Estimates for ideal, clean interfaces

Compound  Method  Remark  Work of separation [J/m²]
Ir(111)/B<sub>13</sub>C<sub>2</sub>(01-15) junction  ML-r2SCAN+rVV10  -  4.53
Pd<sub>4</sub>Se(001)/CoSi<sub>2</sub>(110) junction  ML-r2SCAN+rVV10  -  3.85
Fm-3m LaS(100) on P63mc MoN(10-10)  ML-r2SCAN+rVV10  -  2.08
AlB<sub>2</sub>(10-12)/cubic CdSe(110) junction  ML-r2SCAN+rVV10  this method failed a lab check: work of separation  1.09